Predictions of a model fitted to DFT for real and hypothetical materials (not first-principles results).

[ML-r2SCAN+rVV10] Co2FeAl(100)/hexagonal C(0001) interface: shortest interatomic distance across the interface = 2.2 Å
[ML-r2SCAN+rVV10] Yb3Si5(10-10)/ZnO(10-10) interface: shortest interatomic distance across the interface = 1.9 Å
[ML-r2SCAN+rVV10] Ru(10-10)/Ru(10-10) interface, lattice match 4: shortest interatomic distance across the interface = 2.5 Å
[ML-r2SCAN+rVV10] SiO2(001) [P41212]/InGaN2(100) [wurtzite (11-20)] interface: shortest interatomic distance across the interface = 1.7 Å